Approximate values: calculated results with some random noise added.

The short answer is that the approximate r²SCAN+rVV10 with HSE06 band edges valence band lineup (GeF2 measured from CaCO3) for P212121 GeF2(100) on R-3c CaCO3(10-14) is about 0.6 eV.
In the case of a vacant As site adjacent to As-site C (VAs–CAs) in c-boron arsenide (remark: C_As–v_As(0) can rearrange into a lower defect; v_As(+1) can rearrange into a lower defect), the complex binding energy (positive means attraction) for (C_As-Va_As) (q = 0) formed from C_As (q = -1) + Va_As (q = +1) from approximate HSE06 hybrid DFT is about 0.83 eV.
In this work, the complex binding energy (positive means attraction) for (Sr_Hf-Li_i) (q = -1) formed from Sr_Hf (q = -2) + Li_i (q = +1) for a Li interstitial defect adjacent to Hf-site Sr (Li_i–Sr_Hf) in m-hafnium oxide at the approximate PBE0 level is about 0.67 eV.
Density functional theory with approximate r²SCAN (VASP, relaxed) puts the dopant segregation energy referenced to the bulk for P substituting for Si in plane 1 of the interface between Si0.5Ge0.5 and amorphous Ti0.62(Si,Ge)0.38 (site 4, 2 Ti and 3 Ge neighbors, sample 1) at about -1.2 eV.
Property: complex binding energy (positive means attraction) for (Sc_Hf-Ti_Hf) (q = -2) formed from Sc_Hf (q = -1) + Ti_Hf (q = -1); system: Hf-site Ti adjacent to Hf-site Sc (TiHf–ScHf) in ferroelectric orthorhombic hafnium oxide; approximate PBE0 value: 0.2 eV.
We report the approximate r2SCAN meta-GGA E_seg (from bulk Si) for an interfacial Se_Ge or Se_Si defect in the Ge/Si(001) heterostructure (1.69×10¹⁴ cm⁻²) as about -0.03 eV.
